Learned estimates of DFT results for known or invented materials.

We ran ML-r2SCAN meta-GGA on LaY5Au6 (Cmm2) and found that its resistivity times mean free path is 16.5 ×10⁻¹⁶ Ω m². When Au4 Mn2 Zr3 (C2/m, monoclinic) is calculated with ML-r2SCAN meta-GGA, the spin polarisation of current is 12 %. We ran ML-r2SCAN meta-GGA on Al3AgIn2 (P4/mmm) and found that its Poisson ratio is 0.408. When Sc2MgAu4Ag (R-3m) is calculated with ML-r2SCAN meta-GGA, the Debye temperature is 201 K.